Estimates, from a fitted model

BBaFPbSe3's ML-estimated total thermal conductivity is 5.3 W/mK.
Y<sub>2</sub>Si<sub>5</sub>Pt<sub>14</sub>'s ML-estimated bulk modulus B is 194 GPa.